ML-r2SCAN+rVV10 predicts that AgLaP2S6 [#163] has a shear modulus of 13 GPa.
ML-DFT-r2SCAN predicts that La3MgU4GaCo6 [#160] has a shear modulus of 30 GPa.
ML-DFT-PBEsol gives ZrSnSb [P4/nmm] a shear modulus of 59 GPa.
ML-DFT-r2SCAN predicts that YInPt2P2 (yttrium indium platinum phosphide) [#194] has a shear modulus of 39 GPa.
ML-DFT-r2SCAN gives FePtGe2 (iron platinum germanide) [#11] a shear modulus of 64 GPa.
ML-DFT-PBEsol predicts that the Li-Mg-Zn compound Li3MgZn [#160] has a shear modulus of 14 GPa.
ML-DFT-r2SCAN predicts that Ti2CoN (titanium cobalt nitride) [#166] has a shear modulus of 95 GPa.
ML-DFT-r2SCAN gives the Ba-Sr-In compound BaSr5In6 [#10] a shear modulus of 17 GPa.
ML-DFT-r2SCAN gives In3Re8Tc4O36 [Cmcm] a shear modulus of 86 GPa.
ML-DFT-r2SCAN predicts that Ga3Cu7Pd9Pt3Au6 [P2] has a shear modulus of 46 GPa.
ML-DFT-r2SCAN predicts that Cu2Be2GeO5 [#12] has a shear modulus of 83 GPa.
ML-DFT-r2SCAN gives InTaSi (indium tantalum silicide) [#62] a shear modulus of 53 GPa.